Throughout this document, values are a machine-learned model's estimates of what the named functional would produce, not calculations or measurements. Some random noise has been added.

The ML-HSE06 data give the neutral-pair binding energy for the nearest-neighbour pair of an interstitial Ag atom and interstitial Zr in wurtzite AlN as 1.2 eV.
In the ML-HSE06 description of the complex formed when an interstitial Cr atom joins a vacant site bordered by four Ga in substitutional positions in Ge (remark: all defects neutral), the binding energy of the added interstitial is 2.38 eV.
This section concerns the 1NN complex of substitutional Ba on the Te site with the Te vacancy in monolayer MoTe2 (remark: all defects neutral), whose defect-defect binding energy in ML-HSE06 is about 0.2 eV.
The segregation energy obtained with ML-r2SCAN for a substitutional Sb atom at the interface that Si(001) forms with Pt2Sn3 (remark: an idealized interface) is -1.2 eV.
